At the ML model of the study of adsorption in HSE06 (starting from r²SCAN+rVV10's structures) level, the (11-20) facet of TaVO2 (No. 166) shows a ΔE_H* (HSE06) of -0.90 eV.
At the ML-r²SCAN+rVV10 with HSE06 band edges level, substitutional hydrogen on the sulfur site in ZrS3 (No. 63) (remark: further charges may be stable) shows a charge-state transition level (+1/0) referenced to the VBM of 1.27 eV.
At the ML-RPBE level, the (10-10) facet of AlTiFe4 (No. 164) shows an energy of oxygen adsorption with the revised Perdew–Burke–Ernzerhof (RPBE) functional of -2.04 eV.
At the ML-r²SCAN+rVV10 with HSE06 band edges level, Y(0001) on NaCl(110) (rock salt structure) shows a φ_Bn of 1.15 eV.
According to ML-r²SCAN+rVV10, SnSbSe (No. 5) has a shear modulus μ of 12.1 GPa.
According to an ML model of a dielectric-dependent hybrid + SOC, a β-Al1.25In0.5Ga0.25O3/β-Al0.5In0.25Ga1.25O3 heterostructure on β-Al0.25In0.25Ga1.5O3(−201) (remark: this method failed a lab check) has a ΔE_v (β-Al1.25In0.5Ga0.25O3 relative to β-Al0.5In0.25Ga1.25O3) of -0.09 eV.
According to ML-r²SCAN, a dilute Cu solute in W (No. 223) has an enthalpy of solution from the pure element of 1.23 eV.
At the ML-HSE level, substitutional nitrogen on the selenium site in Mg2ZnSeS2 (No. 36) (remark: further charges may be stable) shows an acceptor ionization energy (0/-1) of 0.88 eV.